We used a machine-learned model to estimate what the named method would give for every value below; these are not calculations or measurements. Some random noise has been added.

Method: ML-r2SCAN; property: segregation energy (best interface site versus semiconductor bulk, negative values favour pile-up); structure: interstitial C at the junction of Gd (hcp) and SiGe(110) (remark: an idealized interface); value: about -4.3 eV.
We report the ML-HSE06 interstitial-to-cluster binding energy for one C atom in an interstitial position attached to the C2V cluster in diamond-cubic Ge (Fd3̄m) (remark: all defects neutral) as about 5.18 eV.
Our ML-r2SCAN estimate of the relaxed adhesion energy (work per area to split the interface, minimized over which surface keeps the impurity) for a layer of Co(0001) on a substrate of Pt-terminated PtCoO2(0001) with 10.4 atoms/nm² of Cl sandwiched between them (remark: not checked against measurements) is 1.4 J/m2.
According to ML-r2SCAN, the work of separation (relaxed, with the impurity staying on whichever surface gives the lower energy) for the Pd(001)/MgO(110) interface with 10.7 atoms of Al per square nanometre (remark: not checked against measurements) equals 1.6 J/m2.
Using ML-r²SCAN+rVV10, we find that the relaxed work of separation (cost per unit area of detaching the film, with the impurity on the more favourable face) for In(101) on NiSi(011) with Cr impurities at 1.2e15 cm⁻² between them (remark: this method has passed no lab check, and failed one on pairs that react) is 2.56 J/m2.
This section concerns the Nb interstitial at the junction of TaMoN (relaxed from COD 1525430) and Si(001) (remark: an idealized interface), whose segregation energy in ML-r2SCAN is -2.9 eV.
Estimated segregation energy (dopant energy at the best interface site minus that inside the semiconductor) for Y on Ge(111) with a single Hf interstitial at the interface (remark: an idealized interface) (ML-r2SCAN): -1.3 eV.
Note that the ML-r2SCAN best-site segregation energy (interface minus semiconductor interior) for a single Mo interstitial sitting between the V film and the Si(110) surface (remark: an idealized interface) is about -2.7 eV.
Going by ML-r2SCAN, the work of separation for an overlayer of Pt(111) on corundum-type Al2O3(11-20) with 1/4 ML of Ti at the buried interface (remark: not checked against measurements) should be about 1.55 J/m2.
If ML-r2SCAN is used for the P_Si substitutional defect at the buried interface of ZrVSi (relaxed from COD 9008332)-covered SiGe(110) (remark: an idealized interface), the resulting interfacial segregation energy is about -1.7 eV.
Q: What is the ML-HSE06 binding energy (positive if they attract) (between neutral defects) for the Cr–vacancy complex (Cr_Ge–V_Ge) in germanium? A: 1.72 eV.
[ML-r²SCAN+rVV10] The work of separation (relaxed separated slabs minus the joined interface, per unit area, with the impurity on its preferred side) for the La(111)/B-terminated Ta2B(001) interface with 5.2e14 atoms/cm² of N (remark: this method has passed no lab check, and failed one on pairs that react) is 2.5 J/m2.
Within ML-HSE06, the binding energy of the complex (neutral pair from neutral constituents, isolated defects minus complex) for an Au interstitial defect adjacent to a Pd atom occupying a Hf lattice site in ferroelectric orthorhombic hafnium(IV) oxide comes to 2.83 eV.
We report the ML-r2SCAN bulk-to-interface segregation energy for Zn at an interstitial site at the interface between Rh2Si and Si(110) (remark: an idealized interface) as -2.4 eV.
For a complex of a Zn interstitial and an O interstitial (Zn_i–O_i) in β-silicon nitride (P63/m), the ML-HSE06 pairing energy (positive means attraction) for neutral pair from neutral constituents is 4.2 eV.
As for interstitial Fe next to interstitial Nb in wurtzite GaN (P63mc), the binding energy (positive if they attract) (between neutral defects) with ML-HSE06 comes out at 2.04 eV.
